# Approximate values from a learned model (not simulated directly)

ML-r2SCAN+rVV10 with HSE06 band edges run on berlinite-structured AlPO4 (10−12)–Y (0001) interface finished: electron barrier = 2.18 eV
ML-r²SCAN run on CdRu on amorphous HfO2 with 2 O/nm² between them (remark: a learned potential made the glass) finished: unrelaxed work of separation = 1.75 J/m²
ML-r²SCAN run on TiMnAuP (space group Cm) finished: bulk modulus = 116 GPa
ML-r²SCAN run on La2Ge2AsPRh3 (space group Pc) finished: plasma frequency = 3.09 eV
ML-r²SCAN run on Pr3ErO6 (space group Ia-3) finished: mean electron mass = 0.57 electron masses
ML-r2SCAN+rVV10 run on TbZn (100) [Pm-3m] on InSe (0001) [R3m] (remark: this method failed a lab check) finished: work of separation = 2.41 J/m²
ML-r²SCAN run on Cd4SiZrO8 (space group Pbam), temperature: 300 finished: mean lattice thermal conductivity with one isotope of each element at 300 K by the Boltzmann equation in r2SCAN = 2.59 W/(m K)
ML-HSE06 run on LiBaGaAs2 (space group C2/m), arsenic vacancy defect (remark: further charges may be stable) finished: transition level above valence band (+1/0) = 0.76 eV
ML-r2SCAN+rVV10 run on Sr8Bi3BS2 (space group C2) finished: predicted band gap = 0.85 eV
ML-r²SCAN run on Ho4BS3 (space group Cmmm) (remark: 4f levels left out) finished: predicted band gap = 0.00 eV
ML-HSE06 + SOC run on ZnTe/HgZnSe (Hg content 37.5%) interface (substrate: In0.125Al0.875Sb(001)) (remark: this method failed a lab check) finished: hole barrier from the first layer into the second = 0.30 eV
ML-HSE06 run on LiSmCoWO6 (space group P21) (remark: 4f levels left out) finished: predicted band gap = 3.66 eV